According to ML-GW (G0W0@r²SCAN), La$_{3}$O$_{4}$F (space group R$\bar{3}$m) has an estimated band gap of 6.10 eV.
At the ML-r2SCAN level, a-Si$_{32}$Al$_{5.2}$O$_{44.6}$N$_{18.2}$ (remark: a learned potential made the glass) shows a formation energy of -2.30 eV/atom.
At the ML-r2SCAN level, ScBiAl$_{2}$O$_{6}$ (space group Imm2) shows an electronic permittivity of 4.78.
At the ML-r2SCAN level, amorphous Zr72Cu19B9 (remark: a learned potential made the glass; the modulus is about 15% above a fully relaxed glass's) shows a Young's modulus of 74 GPa.
At the ML-r2SCAN level, NaVSe$_{2}$ (space group R$\bar{3}$m) (remark: without LO-TO splitting) shows a highest zone-center phonon frequency of 266 cm-1.
At the ML-r²SCAN with HSE06 band edges level, F at the Se position in BiRhSe (space group P2$_{1}$3) (remark: further charges may be stable) shows a transition level above valence band (+1/0) of 0.69 eV.
According to ML-r2SCAN, the (010) surface of Ba2WN3 (space group Cmce) has an adsorption energy of O by r2SCAN of -1.39 eV.
At the ML-r2SCAN level, the (001) facet of ScTaGe (space group P4/nmm) shows a surface energy of 1.13 J/m2.
According to ML-r²SCAN+rVV10 with HSE06 band edges, a cubic Pt (100)/orthorhombic As$_{2}$SO$_{6}$ (001) Schottky contact (remark: this method failed a lab check) has an electron barrier of 2.90 eV.
According to ML-r²SCAN+rVV10 with HSE06 band edges, cubic SrTiO$_{3}$ (110)/tetragonal AuI (001) has a valence offset (film less substrate) of -1.74 eV.
According to ML-r2SCAN, the (001) facet of FeCo$_{6}$Pt$_{5}$ (space group Cmmm) has a work function of 4.85 eV.
At the ML-RPBE level, the (131) facet of BaTb$_{8}$Co$_{8}$Sn$_{7}$ (space group Cmcm) shows an adsorption energy of H by RPBE of -0.82 eV.
At the ML-r²SCAN+U and HSE06 level, Bi$_{2}$NiO$_{5}$ (space group P2$_{1}$2$_{1}$2$_{1}$) shows an electronic permittivity of 6.74.
According to an ML model of a dielectric-dependent hybrid with spin–orbit coupling, β-Al1.25In0.25Ga0.5O3/β-AlIn0.25Ga0.75O3 on β-Ga2O3(010) (remark: this method failed a lab check) has a hole barrier from the first layer into the second of -0.06 eV.
According to ML-r²SCAN+rVV10 with HSE06 band edges, the Bi (0001)–BaO-terminated cubic perovskite-type BaSnO$_{3}$ (001) interface has an electron barrier of 0.43 eV.
At the ML-r2SCAN level, the (013) facet of BaMgPt$_{2}$O$_{6}$ (space group Pnma) (from the bulk band edges) shows an ionization energy of 5.45 eV.